Surrogate-model predictions

surrogate r2SCAN run on garnet Al5O12Y3 [Ia-3d], interstitial As diffusion, triply positive finished: migration barrier = 1.22 eV
surrogate r2SCAN run on InP [F-43m], N migration by the interstitial mechanism, zinc-blende, charge -1 finished: migration barrier = 1.55 eV
surrogate r2SCAN run on SnO [P4/nmm], Ta migration by the interstitial mechanism, tetragonal, charge +5 finished: migration barrier = 1.4 eV
surrogate HSE06 run on bixbyite O3Y2 [Ia-3], interstitial P diffusion, triply positive finished: migration barrier = 1.89 eV
surrogate r2SCAN run on zircon-type O4SiZr [I41/amd], interstitial S diffusion, net charge 0 finished: migration barrier = 0.41 eV
ML-r2SCAN run on BeO [P63mc], Au migration by the interstitial mechanism, wurtzite, charge -1 finished: migration barrier = 1.03 eV
surrogate r2SCAN run on Ga2O3 [C2/m], Mn migration by the interstitial mechanism, β-phase, charge +1 finished: migration barrier = 0.39 eV
surrogate HSE06 run on orthorhombic F3Y [Pnma], interstitial Cd diffusion, doubly positive finished: migration barrier = 1.42 eV
ML-estimated r2SCAN run on bixbyite In2O3 [Ia-3], interstitial C diffusion, net charge 0 finished: migration barrier = 2.07 eV
estimated r2SCAN run on α-quartz GeO2 [P3121], O-vacancy-assisted migration of O-site C, net charge 0 finished: migration barrier = 3.11 eV
estimated HSE06 run on TeZn, interstitial Nb diffusion, net charge +4 finished: migration barrier = 1.71 eV
ML-predicted HSE06 run on monoclinic HfO2 [P21/c], interstitial Ni diffusion, triply positive finished: migration barrier = 3.62 eV
estimated r2SCAN run on fluorite-type CaF2 [Fm-3m], interstitial Pd diffusion, net charge 0 finished: migration barrier = 0.82 eV
estimated r2SCAN run on Al2O3 [C2/m], Cu migration by the interstitial mechanism, θ-phase, charge 0 finished: migration barrier = 0.12 eV
ML-HSE06 run on anatase O2Ti [I41/amd], O-vacancy-assisted migration of O-site Se, doubly positive finished: migration barrier = 2.21 eV
surrogate r2SCAN run on fluorite-type NiSi2 [Fm-3m], Si-vacancy-assisted migration of Si-site Zn finished: migration barrier = 1.75 eV
ML-predicted HSE06 run on rutile O2Sn [P42/mnm], O-vacancy-assisted migration of O-site Te, doubly positive finished: migration barrier = 2.69 eV
ML-predicted r2SCAN run on diamond-cubic C [Fd-3m], interstitial As diffusion, singly positive finished: migration barrier = 4.52 eV
surrogate r2SCAN run on Si, interstitial Al diffusion, triply positive finished: migration barrier = 0.97 eV
surrogate r2SCAN run on rhombohedral AlLaO3 [R-3c], interstitial Ni diffusion, net charge 0 finished: migration barrier = 1.19 eV
ML-estimated r2SCAN run on CdTe [F-43m], Zr migration by the vacancy mechanism, zinc-blende, on Cd's site, paired with a vacancy of Cd, charge -2 finished: migration barrier = 1.41 eV
ML-r2SCAN run on AlAs [F-43m], Ge migration by the interstitial mechanism, zinc-blende, charge -2 finished: migration barrier = 1.03 eV
ML-HSE06 run on 3C-CSi [F-43m], interstitial Mn diffusion, net charge 0 finished: migration barrier = 2.39 eV
estimated HSE06 run on zircon-type HfO4Si [I41/amd], interstitial Mo diffusion, net charge +6 finished: migration barrier = 1.41 eV
ML-estimated r2SCAN run on β-N4Si3 [P63/m], interstitial Mn diffusion, triply positive finished: migration barrier = 0.43 eV
ML-estimated r2SCAN run on AsGa, interstitial Ni diffusion, doubly positive finished: migration barrier = 0.59 eV
ML-predicted HSE06 run on tetragonal O3SrTi [I4/mcm], interstitial Se diffusion, net charge +4 finished: migration barrier = 1.4 eV
ML-predicted HSE06 run on GaP, interstitial C diffusion, doubly negative finished: migration barrier = 1.19 eV
estimated HSE06 run on bulk 2H-MoS2 [P63/mmc], interstitial O diffusion, doubly negative finished: migration barrier = 1.63 eV
estimated HSE06 run on zinc-blende AsB [F-43m], interstitial La diffusion, triply positive finished: migration barrier = 2.46 eV
ML-estimated r2SCAN run on Mo, Mo-vacancy-assisted migration of Mo-site I finished: migration barrier = 1.65 eV
ML-predicted r2SCAN run on TiC [Fm-3m], Mg migration by the vacancy mechanism, rock-salt, on C's site, paired with a vacancy of C finished: migration barrier = 4.72 eV